Output of a DFT surrogate for possibly hypothetical materials (not simulated directly):

crystalline V3WC4 electrode on amorphous Al2O3, with 2 interfacial O atoms per nm² by ML-r²SCAN (remark: a learned potential made the glass; this method failed a lab check) => EWF 5.12 eV
orthorhombic AlTaO4 (space group Imma) by ML-r²SCAN => predicted band gap 3.68 eV
monoclinic NaInTeS (space group Cc), Sm substitutional on Na, under the most favorable growth conditions for the defect by ML-r2SCAN+rVV10 with HSE06 band edges (remark: further charges may be stable) => defect formation enthalpy with the Fermi energy at midgap 1.67 eV
monoclinic Sr2SiO4 (space group C2/c) by ML-r²SCAN => valence-band hole effective mass 5.7 m₀
monoclinic Sb2Te3 (space group C2/m), H interstitial defect by an ML model of the study of a defect (r2SCAN+rVV10, against HSE06's band edges) (remark: further charges may be stable) => defect formation energy for a midgap Fermi level, minimized over the allowed atomic chemical potentials 1.48 eV
cubic NaSrRhH6 (space group F-43m) by ML-r²SCAN => valence-band hole effective mass 22.2 m₀
monoclinic Cu4AlSi (space group P21/m) by ML-r²SCAN => modulus of rigidity 53 GPa
CaPb2(YO3)2 (space group R-3) by ML-HSE => static dielectric constant 15.5
LiCl (100)/ferroelectric orthorhombic HfO2 (110) stack by ML-r2SCAN+rVV10 with HSE06 band edges => VBM of the film relative to the substrate -0.29 eV
cubic CuI (110)/InGaZnO4 (11-20) stack by ML-r2SCAN+rVV10 with HSE06 band edges => VBM of the film relative to the substrate 2.18 eV
tetragonal ZrIrGa5 (space group P4/mmm) by ML-r²SCAN => predicted band gap 0.00 eV
SrPt4Si4 (space group I4/m) by ML-r²SCAN => free-carrier plasma frequency 2.63 eV
monoclinic ZnBe2Te3 (space group C2), (110) surface by ML-r2SCAN+rVV10 => valence band maximum below the vacuum level 5.58 eV
trigonal SrPa2S6 (space group P-31m), S vacancy by ML-r2SCAN+rVV10 with HSE06 band edges (remark: further charges may be stable) => transition level ε(−/0) measured from the VBM 2.58 eV
tetragonal CePd2Ge2 (space group I4/mmm) by ML-r²SCAN => modulus of rigidity 41.5 GPa
R-3m Bi2Se3(0001) on P63/mmc WSe2(0001), fit 2 by ML-r2SCAN+rVV10 with HSE06 band edges => VBM of the film relative to the substrate -0.68 eV
orthorhombic Ti4NiZnGa10 (space group Pmmm), (011) surface by an ML model of the study of adsorption in HSE06+D4 (starting from r2SCAN's structures) => energy of adsorption of carbon from D4-corrected HSE06 2.33 eV
Sr5AlI4 (space group I4/m) by ML-r²SCAN => predicted band gap 0.00 eV
TlHgF3 (space group Pm-3m), F migration by the interstitial mechanism, charge: -1, path: the easiest by ML-r2SCAN on a learned potential's paths => migration energy 0.27 eV
rhombohedral Be13C5N2 (space group R3m), C vacancy hopping, ion charge: 3, path: the easiest by ML-HSE06 on a learned potential's paths => migration energy 3.02 eV
film of YSi (010) on LiCoO2 (0001) by ML-r2SCAN+rVV10 with HSE06 band edges (remark: this method failed a lab check) => φBn 0.82 eV
La2Ge2S5 (space group P42/m), neutral S vacancy, S-rich by ML-r2SCAN+rVV10 => E_f 2.54 eV
triclinic Zr3SnN3ClO2 (space group P-1) by ML-r²SCAN (remark: without LO-TO splitting) => highest phonon wavenumber at q = 0 (without LO–TO splitting) 733 1/cm
amorphous S51La25Zr24 oxynitride with 45% N by ML-r2SCAN+rVV10 (remark: a learned potential made the glass) => per-atom formation energy -2.07 eV atom⁻¹
tetragonal LaCo2P2 (space group I4/mmm) by ML-r²SCAN => electrical resistivity at 300 K 31.1 μΩ cm
tetragonal Lu2TiO5 (space group I-4) by ML-r2SCAN+U => heat of formation -3.71 eV atom⁻¹
Ni3Sn4 on H-terminated diamond (111) by ML-r2SCAN with HSE06 band edges (remark: this method failed a lab check) => φBn 4.86 eV
triclinic MnFeSn2O6 (space group P1) by ML-r2SCAN+U => K0 164 GPa
monoclinic Bi2Te3·4H2O (space group Cm), (001) surface, from the bulk band edges by ML-r²SCAN => valence band maximum below the vacuum level 4.40 eV
Ta2O5 (100) on a CoSn2 (110) substrate by ML-r2SCAN+rVV10 (remark: this method failed a lab check) => W_sep 0.66 J m-2
Pd(111) on NiGe(210) (MnP structure) by ML-r2SCAN+rVV10 (remark: this method failed a lab check) => W_sep 3.21 J m-2
NiPt3Se6 (space group Cmmm), (010) surface by an ML model of the study of adsorption in HSE06 (starting from r2SCAN's structures) => DFT-HSE06 adsorption energy of atomic oxygen 2.45 eV